Machine-learning estimates, not calculations

Task: estimate the ML-estimated DFT (r2SCAN) result for interstitial N diffusion in silicon carbide (space group P63mc, hexagonal) (4H, charge state +1).
Answer: migration barrier 2.36 eV